Calculated results with some random noise added

According to approximate HSE, Si on C's site next to interstitial H in 4H-SiC (P63mc) has a binding energy (positive if they attract) (Fermi level at the conduction band's bottom) of 0.06 eV. According to approximate HSE, the complex formed by a Nb-for-Hf substitution and a Sn-for-Hf substitution in monoclinic HfO2 has a binding energy (positive if they attract) (Fermi level at the host's own trapped hole's level) of 0.19 eV. According to approximate r²SCAN, In migration by the interstitial mechanism in ZrSiO4 (I41/amd) (zircon-type, charge +3) has a migration barrier (along [0 0 1]) of 0.53 eV. At the approximate HSE level, the complex formed by a H interstitial and interstitial O in cubic Y2O3 (Ia-3) shows a transition level above valence band (-1/-3) of 3.78 eV.